Machine-learning estimates, not calculations

According to estimated HSE06, the F–Lu complex (F_O–Lu_Hf) in ferroelectric orthorhombic hafnia (remark: shallow levels aren't counted) has a donor ionization energy (+/0) of 5.68 eV.

At the ML-predicted HSE06 level, the C–Li complex (C_i–Li_i) in theta-aluminum oxide (remark: shallow levels aren't counted) shows a transition level ε(4+/3+) measured down from the CBM of 6.4 eV.

According to estimated HSE06, Y on Hf's site next to a vacancy of Hf in HfZrO4 in Pc (an ordered alloy) (remark: shallow levels aren't counted) has a donor ionization energy (+/0) of 4.84 eV.

According to ML-HSE06, the Na–W complex (Na_In–W_In) in cubic indium(III) oxide (remark: shallow levels aren't counted) has a transition level ε(2+/+) measured down from the CBM of 2.37 eV.

At the ML-predicted HSE06 level, the Nb–Ti complex (Nb_Ca–Ti_Ca) in α-calcium fluoride (remark: shallow levels aren't counted) shows a transition level ε(5+/4+) measured down from the CBM of 6.71 eV.

According to surrogate HSE06, the Mn–Sr complex (Mn_Zr–Sr_Zr) in monoclinic zirconium dioxide in P21/c, monoclinic (remark: shallow levels aren't counted) has a transition level ε(3-/4-) measured down from the CBM of 1.74 eV.

At the ML-HSE06 level, the In–vacancy complex (In_Ga–V_In) in IGZO in P2/m, monoclinic (an ordered alloy) (remark: shallow levels aren't counted) shows a transition level ε(2-/3-) measured down from the CBM of 1.45 eV.